Compound & Functional & Remark & Work of separation [J/m^2] \\
\hline
tantalum(110) in contact with Ta-terminated ε-TaN-structured tantalum nitride (0001) & ML-r²SCAN+rVV10 & this method failed a lab check & 6.0 \\
Bi(0001) on Mo2C(101) (ζ-Fe2N structure) & ML-r²SCAN+rVV10 & this method failed a lab check & 1.7 \\
cobalt(0001) in contact with brookite-structured titanium dioxide (110) & ML-r²SCAN+rVV10 & this method failed a lab check & 1.2 \\
Pd(001) on MgB2(10−11) (aluminium diboride structure) & ML-r²SCAN+rVV10 & this method failed a lab check & 4.0 \\
AgMg(110) in contact with Sr-terminated SrVO3(001) & ML-r²SCAN+rVV10 & this method failed a lab check & 0.9 \\
CuZn(110) on Ta2C(01−12) (anti-CdI2 structure) & ML-r²SCAN+rVV10 & this method failed a lab check & 3.3 \\
aluminum(001) in contact with dinickel silicide (100) & ML-r²SCAN+rVV10 & this method failed a lab check & 3.3 \\
titanium aluminide (101) in contact with yttrium oxide (110) & ML-r²SCAN+rVV10 & this method failed a lab check & 1.5 \\
ruthenium(0001) in contact with lithium phosphate (010) & ML-r²SCAN+rVV10 & this method failed a lab check & 0.8 \\
palladium(111) in contact with tantalum hemicarbide (0001) & ML-r²SCAN+rVV10 & this method failed a lab check & 5.6 \\
copper(111) in contact with B-terminated titanium diboride (0001) & ML-r²SCAN+rVV10 & this method failed a lab check & 4.0 \\
bismuth(0001) in contact with Ta-terminated ditantalum boride (001) & ML-r²SCAN+rVV10 & this method failed a lab check & 2.0 \\
NiAl(110) on MoB(110) (α-MoB structure) & ML-r²SCAN+rVV10 & this method failed a lab check & 3.4 \\
zinc(0001) in contact with diplatinum silicide (100) & ML-r²SCAN+rVV10 & this method failed a lab check & 2.2 \\
hafnium(0001) in contact with lithium tantalate (10−10) & ML-r²SCAN+rVV10 & this method failed a lab check & 2.3 \\
sodium(110) in contact with rhodium silicide (001) & ML-r²SCAN+rVV10 & this method failed a lab check & 1.5 \\
osmium(0001) in contact with Zr-terminated zirconium tin carbide (0001) & ML-r²SCAN+rVV10 & this method failed a lab check & 5.3 \\
iridium(001) in contact with Ti-terminated titanium tin carbide (0001) & ML-r²SCAN+rVV10 & this method failed a lab check & 6.6 \\
antimony(0001) in contact with pentatitanium trisilicide (10−10) & ML-r²SCAN+rVV10 & this method failed a lab check & 1.4 \\
antimony(0001) in contact with C49-structured titanium disilicide (111) & ML-r²SCAN+rVV10 & this method failed a lab check & 0.7 \\
lead(111) in contact with zirconium monosilicide (111) & ML-r²SCAN+rVV10 & this method failed a lab check & 1.4 \\
iridium(111) in contact with diamond-structured carbon(110) & ML-r²SCAN+rVV10 & this method failed a lab check & 4.9 \\
chromium(110) in contact with barium oxide (001) & ML-r²SCAN+rVV10 & this method failed a lab check & 1.1 \\
Pt(001) on LiGaO2(100) (β-NaFeO2 structure) & ML-r²SCAN+rVV10 & this method failed a lab check & 2.0 \\